Nominal ML-estimated lattice constant c of CaZn3C4O12 (R32): 8.5 Å